| Compound | Space group | Functional | Result |
|---|---|---|---|
| Ba9Al2Ga2Te15 | Cm, no. 8 | ML-r²SCAN+rVV10 | tensile modulus 37.3 GPa |
| CaPb3Br8 | R-3m | ML-r²SCAN+rVV10 shifted to the HSE06 gap | Abbe number 17.3 |
| ZnAl2Te2Se2 | C2, no. 5 | ML-r²SCAN+rVV10 and r²SCAN | polaron binding energy for electrons 16 meV |
| Y3Ni2Ga3Ge | P-62m, no. 189 | ML-r²SCAN | lowest plasmon excitation energy 14.6 eV |